Estimated by a model fitted to DFT

Calculations on a film of Im-3m W (111) on Cmcm NbB (001) with ML-estimated r2SCAN+rVV10 yield a work of separation of 5.02 J/m².
With ML-estimated r2SCAN+rVV10, we obtain for P6/mmm SrPd5(0001) on R-3c RhF3(0001) (remark: this method failed a lab check: work of separation) a work of separation of 2.6 J/m².
Calculations on a film of Fd-3m LaNi<sub>2</sub> (100) on Pnnm NiSb<sub>2</sub> (010) with ML-estimated r2SCAN+rVV10 yield a work of separation of 2.77 J/m².
With ML-estimated r2SCAN+rVV10, we obtain for a film of Fm-3m SrO (100) on Pnma SrCO<sub>3</sub> (101) a work of separation of 0.66 J/m².
Calculations on I4/mcm Co2B(211) on Pnma SnSe(100) with ML-estimated r2SCAN+rVV10 (remark: this method failed a lab check: work of separation) yield a work of separation of 1.34 J/m².
Calculations on I4/mcm Fe2B(001) on Pm-3m BaMoO3(100) with ML-estimated r2SCAN+rVV10 yield a work of separation of 2.9 J/m².
Calculations on TiAl (101) on RuO<sub>2</sub> (110) with ML-estimated r2SCAN+rVV10 (remark: this method has passed no lab check, and failed one on pairs that react) yield a work of separation of 4.63 J/m².
Calculations on a film of Pm-3m AuZn (100) on Pm-3m FeNi<sub>3</sub> (110) with ML-estimated r2SCAN+rVV10 yield a work of separation of 3.86 J/m².
With ML-estimated r2SCAN+rVV10, we obtain for I4/mmm BaO2(110) on I41/amd Mg2NF(001) a work of separation of 1 J/m².
Calculations on Pm-3m NbO(110) on Fd-3m C(100) with ML-estimated r2SCAN+rVV10 (remark: this method failed a lab check: work of separation) yield a work of separation of 3.1 J/m².
Calculations on R-3m Bi2Te2Se(0001) on F-43m InAs(110) with ML-estimated r2SCAN+rVV10 yield a work of separation of 0.22 J/m².
Calculations on a film of Pm-3m HfRu (111) on Pm-3m MgPd (110) with ML-estimated r2SCAN+rVV10 yield a work of separation of 3.07 J/m².
With ML-estimated r2SCAN+rVV10, we obtain for a film of Immm RbO (011) on R-3c Al<sub>6</sub>Ge<sub>5</sub> (10-11) a work of separation of 0.67 J/m².
With ML-estimated r2SCAN+rVV10, we obtain for Fm-3m SrO(100) on Pna21 MgSiN2(010) a work of separation of 2.08 J/m².
With ML-estimated r2SCAN+rVV10, we obtain for a film of I-42d CuInTe<sub>2</sub> (110) on Pnnm In<sub>4</sub>Te<sub>3</sub> (010) a work of separation of 0.36 J/m².
With ML-estimated r2SCAN+rVV10, we obtain for Ce(001) on CaTiO3(100) (orthorhombic perovskite structure) (remark: this method failed a lab check: a work of adhesion's change between two substrates) a work of separation of 2.03 J/m².
Calculations on a film of I4/mcm Hf<sub>2</sub>Ge (101) on I4/mmm WSi<sub>2</sub> (101) with ML-estimated r2SCAN+rVV10 yield a work of separation of 3.53 J/m².
Calculations on a film of Im-3m Nb (100) on I4/mmm TiAl<sub>3</sub> (101) with ML-estimated r2SCAN+rVV10 yield a work of separation of 3.83 J/m².
With ML-estimated r2SCAN+rVV10, we obtain for a film of P4/nmm ZrSiS (001) on Pbca HfO<sub>2</sub> (001) (remark: this method failed a lab check: work of separation) a work of separation of 1.19 J/m².
Calculations on a film of P6<sub>3</sub>/mmc Tl (10-10) on Fm-3m Pt (100) with ML-estimated r2SCAN+rVV10 yield a work of separation of 2.99 J/m².
Calculations on a film of Pm-3m TmAu (110) on P4/mmm NbRu (111) with ML-estimated r2SCAN+rVV10 yield a work of separation of 3.44 J/m².
With ML-estimated r2SCAN+rVV10, we obtain for a film of I4/mcm TiSb<sub>2</sub> (110) on Pa-3 PdSb<sub>2</sub> (100) a work of separation of 1.42 J/m².
Calculations on a film of P-6m2 WN (10-10) on P-62m TaN (11-20) with ML-estimated r2SCAN+rVV10 yield a work of separation of 2.93 J/m².
Calculations on a film of P4/mmm CuAu (101) on I-4 Ni<sub>3</sub>P (101) with ML-estimated r2SCAN+rVV10 yield a work of separation of 2.72 J/m².